# Surrogate-model predictions for known or invented materials (not first-principles results)

With ML-hybrid DFT (HSE06), we obtain for Baᵢ in ThBaN₂ in Pmc2₁ (remark: further charges may be stable) a transition level above valence band (+1/0) of 1.75 eV. With ML-DD-RSH-CAM, we obtain for Br_S in PdCs₆S₁₆ in P4̄3n (remark: further charges may be stable) a transition level above valence band (+1/0) of 1.29 eV.